Within ML-r2SCAN with HSE06 band edges, the point defect Cl_S in CuInSiS4 [I-4, no. 82] (remark: further charges may be stable) is found to have an acceptor ionization energy (0/-) of 2.16 eV. Within ML-hybrid DFT (HSE06), the point defect N_Se in ordered ZnTe0.5Se0.5 [P-4m2, no. 115] (remark: further charges may be stable) is found to have an acceptor ionization energy (0/-) of 0.04 eV. Within ML-r2SCAN+rVV10 with HSE06 band edges, the point defect Se_Bi in BiScSe3 [P2_1/m, no. 11] (remark: further charges may be stable) is found to have an acceptor ionization energy (0/-) of 0.57 eV. The point defect Va_Li in LiTlCd2Se4 [I-42m, no. 121] was studied in ML-hybrid DFT (HSE06) (remark: further charges may be stable), where its acceptor ionization energy (0/-) equals 0.25 eV. Within ML-hybrid DFT (HSE06), Li on Zn's site in ZnCdTe2 [R3m] (remark: further charges may be stable) is found to have an acceptor ionization energy (0/-) of 0.05 eV. Within ML-hybrid DFT (HSE06), Fe on O's site in BiScO3 [Pna21] (remark: further charges may be stable) is found to have an acceptor ionization energy (0/-) of 2.83 eV. Interstitial Y in Y2Zr3N6 [C2/m] was studied in ML-DD-RSH-CAM (remark: further charges may be stable), where its acceptor ionization energy (0/-) equals 1.80 eV. Ce on Zr's site in Pb4ZrTi3O12 [I4mm] was studied in ML-r2SCAN with HSE06 band edges (remark: further charges may be stable), where its acceptor ionization energy (0/-) equals 2.60 eV. The point defect W_Ta in LaTa3O9 [Pnma, no. 62] was studied in ML-r2SCAN with HSE06 band edges (remark: further charges may be stable), where its acceptor ionization energy (0/-) equals 3.52 eV. Within ML-r2SCAN with HSE06 band edges, W on Ta's site in Sr4Ta2O9 [P63/m] (remark: further charges may be stable) is found to have an acceptor ionization energy (0/-) of 4.73 eV. Within ML-r2SCAN with HSE06 band edges, the point defect Co_Ge in K3Ge(OH)S3·H2O [P-1, no. 2] (remark: further charges may be stable) is found to have an acceptor ionization energy (0/-) of 1.70 eV. Mg on N's site in MgZn2GaN3 [Cm] was studied in ML-r2SCAN with HSE06 band edges (remark: further charges may be stable), where its acceptor ionization energy (0/-) equals 1.80 eV.